Surrogate-model predictions

Calculations on the -2 state of substitutional Ba on the C sublattice diffusing with a C vacancy in SiC [P63mc] (4H) with estimated r2SCAN yield a rate-limiting migration barrier of 4.36 eV.